# Predictions of a model fitted to DFT for possibly hypothetical materials (not calculations)

When Pd6Ag5Sr (C2/m) is calculated with ML-DFT-r2SCAN, the highest plasma frequency is 5.0 eV.
We ran ML-DFT-r2SCAN on OsC2 (P6_3/mmc, hexagonal) and found that its highest plasma frequency is 5.4 eV.
When Hf2ZrNiB8 (P-42_1m, tetragonal) is calculated with ML-DFT-r2SCAN, the highest plasma frequency is 3.4 eV.
We ran ML-DFT-r2SCAN on CaSrSn (I4/mmm, tetragonal) and found that its highest plasma frequency is 0.9 eV.
We ran ML-DFT-r2SCAN on Ba3Ge5 (Cmcm) and found that its highest plasma frequency is 2.5 eV.
We ran ML-DFT-r2SCAN on Nb2CuIn (P4/mmm, tetragonal) and found that its highest plasma frequency is 5.8 eV.
When Sr2Si3InGe4 (P-4m2, tetragonal) is calculated with ML-DFT-r2SCAN, the highest plasma frequency is 6.7 eV.
We ran ML-DFT-r2SCAN on Sc2PdGa9 (P4/mmm, tetragonal) and found that its highest plasma frequency is 5.5 eV.
We ran ML-DFT-r2SCAN on Ga2SiGePt12 (Pca21) and found that its highest plasma frequency is 2.9 eV.
We ran ML-DFT-r2SCAN on CaAu2Ta3 (P6/mmm, hexagonal) and found that its highest plasma frequency is 4.5 eV.
When Sr3IrPd2Al3 (P-4m2, tetragonal) is calculated with ML-DFT-r2SCAN, the highest plasma frequency is 4.1 eV.
When Ca3Pd2P4 (C2/m) is calculated with ML-DFT-r2SCAN, the highest plasma frequency is 4.5 eV.
We ran ML-DFT-r2SCAN on LaAu2In4 (Pnma) and found that its highest plasma frequency is 4.2 eV.
We ran ML-DFT-r2SCAN on WRh4Pt4 (I4/mmm, tetragonal) and found that its highest plasma frequency is 5.7 eV.
When SrTbFeIr3 (P31m) is calculated with ML-DFT-r2SCAN, the highest plasma frequency is 3.0 eV.
When Zr3InGa2 (P4/mmm, tetragonal) is calculated with ML-DFT-r2SCAN, the highest plasma frequency is 5.4 eV.
When AlHfPt4Cu2 (P-6m2) is calculated with ML-DFT-r2SCAN, the highest plasma frequency is 5.4 eV.
When SrFeInGa (P6/mmm, hexagonal) is calculated with ML-DFT-r2SCAN, the highest plasma frequency is 3.0 eV.
We ran ML-DFT-r2SCAN on Na2In4Ga3Si (P-4m2, tetragonal) and found that its highest plasma frequency is 5.7 eV.
When ScAsPd3Pt6 (C2/m, monoclinic) is calculated with ML-DFT-r2SCAN, the highest plasma frequency is 3.8 eV.
When CaY2Si6 (P6/mmm, hexagonal) is calculated with ML-DFT-r2SCAN, the highest plasma frequency is 6.4 eV.
When Sc2Ga9Al (P4/mmm, tetragonal) is calculated with ML-DFT-r2SCAN, the highest plasma frequency is 6.4 eV.
When Rh3RuAl3Ga2 (P-62m, hexagonal) is calculated with ML-DFT-r2SCAN, the highest plasma frequency is 5.3 eV.
When SrFe4Si6 (I-42m) is calculated with ML-DFT-r2SCAN, the highest plasma frequency is 0.3 eV.
When Ba4Y3Al2Cu7 (Cc, monoclinic) is calculated with ML-DFT-r2SCAN, the highest plasma frequency is 2.1 eV.
When Fe2Co3Si6Ni5Sn4 (I4/mmm, tetragonal) is calculated with ML-DFT-r2SCAN, the highest plasma frequency is 4.1 eV.
We ran ML-DFT-r2SCAN on SrGaGe (Pm, monoclinic) and found that its highest plasma frequency is 4.0 eV.
When SrCuAuSi2 (I-4m2, tetragonal) is calculated with ML-DFT-r2SCAN, the highest plasma frequency is 6.1 eV.
We ran ML-DFT-r2SCAN on Ti3WN6 (P4/nmm) and found that its highest plasma frequency is 3.1 eV.
When BaV2Cd28Sb4Au2 (P-6, hexagonal) is calculated with ML-DFT-r2SCAN, the highest plasma frequency is 3.0 eV.
When Ca9Yb3MgAg2Pd2 (C2/m, monoclinic) is calculated with ML-DFT-r2SCAN, the highest plasma frequency is 2.5 eV.
We ran ML-DFT-r2SCAN on YHfCr6B4 (Pmmm) and found that its highest plasma frequency is 3.3 eV.